# Properties predicted by machine learning for real and hypothetical materials (not calculations)

| Formula | Space group | System | Theory | Result |
|---|---|---|---|---|
| MgS4 | P21/c, No. 14 | - | ML-r2SCAN+rVV10 | vibrational free energy (200 K) 27 meV/atom |
| BaMg2Sn | Cmcm, No. 63 | - | ML-r2SCAN | estimated band gap with spin-orbit coupling 0.0 eV |
| CaSe(100)/ZnO(10-10) interface | - | - | ML-r2SCAN+rVV10 | shortest distance across 2.3 Å |
| MgCoAu2Cu3 | Cmcm, No. 63 | - | ML-r2SCAN | states at Fermi level 0.32 per eV per atom |
| MgCo4Ga6 | Pnnm, No. 58 | - | ML-r2SCAN | interband ε2 (1.5 eV) 23 |
| Zr2Te2SnSiAs2 | P-4m2 | - | ML-r2SCAN | reflectance (450 nm) 49 % |
| Ca5La3Se8 | I-42m | - | ML-r2SCAN | wavelength (dip in reflectance) 619 nm |
| BaCdAsH | P3m1 | - | ML-r2SCAN | volume 23 Å³/atom |
| BaSrZnWO6 | I-4 | at 300 K | ML-r2SCAN | lattice thermal diffusivity 0.7 mm²/s |
| Tl2SrAcBr8 | P2/m, No. 10 | - | ML-r2SCAN+rVV10 | formation energy with spin-orbit coupling -1.6 eV/atom |
| Ba4TiRuO8 | Cmmm, No. 65 | - | ML-r2SCAN+U | distance to the next conduction band of its spin 0.0 eV |
| K2Be2Ti3O9 | P21/c | - | ML-r2SCAN | distance to the next conduction band 0.0 eV |
| CsNa2ScCu8 | P63/mmc, No. 194 | - | ML-r2SCAN | transverse sound speed 1.8 km/s |
| CaSrOTe | Cmcm, No. 63 | - | ML-r2SCAN+rVV10 shifted to the HSE06 gap | refractive index at 589 nm (along c) 2.3 |
| In4Si3O12 | P-1, No. 2 | H interstitial (H_i) | ML-r2SCAN, against HSE06's band edges | defect's deepest level, from the nearer band edge 0.41 eV |
| AgScO2(01-12)/CuInSe2(110) | - | - | ML-r2SCAN+rVV10 with HSE06 band edges | conduction offset (film less substrate) 1.3 eV |